{"compound": "Zn0.6875Cd0.3125Se/Zn0.5625Cd0.1875Mg0.25S0.4375Se0.125Te0.4375 on GaP(001)", "method": "ML-HSE06 + spin-orbit coupling", "remark": "this method failed a lab check", "valence band offset E_v(Zn0.6875Cd0.3125Se) − E_v(Zn0.5625Cd0.1875Mg0.25S0.4375Se0.125Te0.4375) [eV]": -0.4}